A fitted model's guesses for materials that may not exist (not first-principles results)

With ML-r2SCAN+rVV10 with HSE06 band edges, we obtain for Mg on Y's site in ZnY2Te4 (I-4) (in the growth that favours it most) (remark: further charges may be stable) a formation energy with the Fermi level at midgap of 0.51 eV.

Calculations on Al_Sc in Al4Sc6O15 (aluminum scandium oxide) (R3, no. 146) (defect formation energy minimized over growth conditions) with ML-r2SCAN with HSE06 band edges (remark: further charges may be stable) yield a formation energy with the Fermi level at midgap of 0.34 eV.

With ML-r2SCAN with HSE06 band edges, we obtain for Sb_As in As2 Ba1 O8 Zn2 (P21/c, no. 14) (defect formation energy minimized over growth conditions) (remark: further charges may be stable) a formation energy with the Fermi level at midgap of 1.09 eV.

With ML-r2SCAN+rVV10 with HSE06 band edges, we obtain for Se on Zn's site in ZnSe (F-43m) (in the growth that favours it most) (remark: further charges may be stable) a formation energy with the Fermi level at midgap of 1.85 eV.

Calculations on La on Ba's site in BaCd2As2 (P-3m1) with an ML model of the study of a defect (r2SCAN, against HSE06's band edges) (remark: further charges may be stable) yield a mid-gap defect formation energy in the most favourable chemical-potential limit of -0.09 eV.

Calculations on C_As in As2 Cs2 O7 Sr1 (C2/c, no. 15) (defect formation energy minimized over growth conditions) with ML-r2SCAN with HSE06 band edges (remark: further charges may be stable) yield a formation energy with the Fermi level at midgap of 1.80 eV.

Calculations on Se_i in ordered P13Se4.5S1.5 (C2/m, no. 12) (defect formation energy minimized over growth conditions) with ML-r2SCAN+rVV10 with HSE06 band edges (remark: further charges may be stable) yield a formation energy with the Fermi level at midgap of 0.91 eV.

With ML-r2SCAN with HSE06 band edges, we obtain for P vacancy in Ga8SbP7 (P21) (in the growth that favours it most) (remark: further charges may be stable) a formation energy with the Fermi level at midgap of 2.29 eV.

Calculations on F_Te in B1 Li3 Te3 (P-1, no. 2) (defect formation energy minimized over growth conditions) with ML-r2SCAN with HSE06 band edges (remark: further charges may be stable) yield a formation energy with the Fermi level at midgap of 1.97 eV.

With ML-r2SCAN with HSE06 band edges, we obtain for O_As in As1 Au1 Ge1 (C2, no. 5) (defect formation energy minimized over growth conditions) (remark: further charges may be stable) a formation energy with the Fermi level at midgap of 2.08 eV.

Calculations on Bi_Te in Mg2CdBa2Te5 (magnesium cadmium barium telluride) (Cc, no. 9) with an ML model of the study of a defect (r2SCAN+rVV10, against HSE06's band edges, with one trapped carrier's self-interaction removed) (remark: further charges may be stable) yield a mid-gap defect formation energy in the most favourable chemical-potential limit of 1.28 eV.

Calculations on Cl on O's site in LiAlSi2O6 (C2/c) (in the growth that favours it most) with ML-r2SCAN with HSE06 band edges (remark: further charges may be stable) yield a formation energy with the Fermi level at midgap of 2.00 eV.

Calculations on Nb_V in NbV3O10 (niobium vanadium oxide) (P-4m2, no. 115) (defect formation energy minimized over growth conditions) with ML-r2SCAN+rVV10 with HSE06 band edges (remark: further charges may be stable) yield a formation energy with the Fermi level at midgap of 0.52 eV.

With ML-r2SCAN with HSE06 band edges, we obtain for Fe on Si's site in Ca2SiO4 (Pnma) (in the growth that favours it most) (remark: further charges may be stable) a formation energy with the Fermi level at midgap of 0.43 eV.

With ML-r2SCAN with HSE06 band edges, we obtain for Te_As in As4 Be2 Si1 Sn1 (I-4, no. 82) (defect formation energy minimized over growth conditions) (remark: further charges may be stable) a formation energy with the Fermi level at midgap of 1.03 eV.

With ML-r2SCAN with HSE06 band edges, we obtain for S on Ca's site in Ca2GeO4 (I4/mmm) (in the growth that favours it most) (remark: further charges may be stable) a formation energy with the Fermi level at midgap of 3.32 eV.

With ML-r2SCAN+rVV10 with HSE06 band edges, we obtain for Te on Sb's site in La3SbS6 (Cmc21) (in the growth that favours it most) (remark: further charges may be stable) a formation energy with the Fermi level at midgap of 0.70 eV.

Calculations on Ni on Ti's site in MgTi2O2(PO4)2 (P21/c) (in the growth that favours it most) with ML-r2SCAN with HSE06 band edges (remark: further charges may be stable) yield a formation energy with the Fermi level at midgap of 1.78 eV.

With ML-r2SCAN with HSE06 band edges, we obtain for Mo on V's site in Ba3V2O8 (R-3m) (in the growth that favours it most) (remark: further charges may be stable) a formation energy with the Fermi level at midgap of -1.32 eV.

Calculations on Y_Zr in Sr2Zr7O16 (strontium zirconium oxide) (R-3, no. 148) (defect formation energy minimized over growth conditions) with ML-r2SCAN with HSE06 band edges (remark: further charges may be stable) yield a formation energy with the Fermi level at midgap of -0.22 eV.

Calculations on N on Si's site in BaGeSiS4 (P21/m) (in the growth that favours it most) with ML-r2SCAN+rVV10 with HSE06 band edges (remark: further charges may be stable) yield a formation energy with the Fermi level at midgap of 3.74 eV.

With ML-r2SCAN with HSE06 band edges, we obtain for Si_K in K4P2O6·4H2O (P21/c, no. 14) (defect formation energy minimized over growth conditions) (remark: further charges may be stable) a formation energy with the Fermi level at midgap of 4.04 eV.

With ML-r2SCAN with HSE06 band edges, we obtain for F_Te in Cd1 Cu2 Se3 Si1 Te1 (Cm, no. 8) (defect formation energy minimized over growth conditions) (remark: further charges may be stable) a formation energy with the Fermi level at midgap of 1.44 eV.

Calculations on Mg_La in La1 S3 Sb1 (P21/m, no. 11) with an ML model of the study of a defect (r2SCAN+rVV10, against HSE06's band edges, with one trapped carrier's self-interaction removed) (remark: further charges may be stable) yield a mid-gap defect formation energy in the most favourable chemical-potential limit of 0.92 eV.

Calculations on C on Te's site in ScSb3Te6 (R-3m) with an ML model of the study of a defect (r2SCAN+rVV10, against HSE06's band edges) (remark: further charges may be stable) yield a mid-gap defect formation energy in the most favourable chemical-potential limit of 3.71 eV.

With ML-r2SCAN with HSE06 band edges, we obtain for V_Te in Li2HfTe3 (lithium hafnium telluride) (P1, no. 1) (defect formation energy minimized over growth conditions) (remark: further charges may be stable) a formation energy with the Fermi level at midgap of 1.21 eV.

With ML-r2SCAN+rVV10 with HSE06 band edges, we obtain for Li on Be's site in Cd3BeTe4 (P-43m) (in the growth that favours it most) (remark: further charges may be stable) a formation energy with the Fermi level at midgap of -0.20 eV.

Calculations on H_i in ordered Bi2Te2.25S0.75 (P-1, no. 2) with an ML model of the study of a defect (r2SCAN+rVV10, against HSE06's band edges) (remark: further charges may be stable) yield a mid-gap defect formation energy in the most favourable chemical-potential limit of 0.89 eV.

Calculations on interstitial Li in CaF2 (Fm-3m) with an ML model of the study of a defect (r2SCAN, against HSE06's band edges, with one trapped carrier's self-interaction removed) (remark: further charges may be stable) yield a mid-gap defect formation energy in the most favourable chemical-potential limit of -1.61 eV.

Calculations on Cu_i in BaHfN2 (barium hafnium nitride) (P4/nmm, no. 129) (defect formation energy minimized over growth conditions) with ML-r2SCAN with HSE06 band edges (remark: further charges may be stable) yield a formation energy with the Fermi level at midgap of 1.53 eV.

Calculations on O on N's site in Ca3VN3 (Cmcm) (in the growth that favours it most) with ML-r2SCAN with HSE06 band edges (remark: further charges may be stable) yield a formation energy with the Fermi level at midgap of 0.52 eV.

With ML-r2SCAN with HSE06 band edges, we obtain for S_i in As1 O1 Y1 Zn1 (R-3m, no. 166) (defect formation energy minimized over growth conditions) (remark: further charges may be stable) a formation energy with the Fermi level at midgap of 2.71 eV.